Pm-3m RuAl(100) on Pnma Ca2GeO4(100) by ML-r2SCAN+rVV10 (remark: this method failed a lab check) -> work of separation 1.36 J/m²
In14GaAgI22 [Pa-3] by ML-HSE06 -> estimated band gap 2.04 eV
CeMgScN3 [Imm2] by ML-HSE06 -> estimated band gap 1.95 eV
Y2TiCu3 [Cmmm] by ML-r2SCAN -> formation energy -0.13 eV per atom
Cs3V5O14 [C2/c], (110) surface by ML-r2SCAN -> surface energy 0.23 J/m²
GaAs/In0.3125Al0.6875As0.75P0.25 heterojunction, pseudomorphic on GaAs(001) by ML-HSE06+SOC (remark: this method failed a lab check) -> hole barrier from the first layer into the second 0.38 eV
Pd2SbScIn4 [P4/mmm] by ML-r2SCAN -> estimated band gap 0.00 eV
SrZn3O4 [Cm], interstitial strontium (Sr(i)) by ML-r2SCAN with HSE06 band edges (remark: further charges may be stable) -> transition level above valence band (+1/0) 2.75 eV
Ti (10-10)/CaO (100), coincidence cell 2 by ML-r2SCAN+rVV10 with HSE06 band edges (remark: this method failed a lab check) -> electron barrier 0.88 eV
ZrPt3 on c-BN(001) by ML-r2SCAN with HSE06 band edges (remark: this method failed a lab check) -> electron barrier 3.56 eV
Pd3RhIn [Cmcm] by ML-r2SCAN -> estimated band gap 0.00 eV
PdSnF6 [R-3] by ML-r2SCAN -> electron effective mass 13.4 electron masses
RbOsCl6 [R-3m], (01-12) slab by ML-r2SCAN -> adsorption energy of S by r2SCAN 1.15 eV
CaSi7N10 [Pc] by ML-r2SCAN+rVV10 -> formation energy -1.36 eV per atom
amorphous Si58Al32W10 oxynitride with 38% N by ML-r2SCAN+rVV10 (remark: a learned potential made the glass) -> Young's modulus 147 GPa
Ag4MnGe2S7 [Fdd2] by ML-r2SCAN -> electronic permittivity by r2SCAN 6.66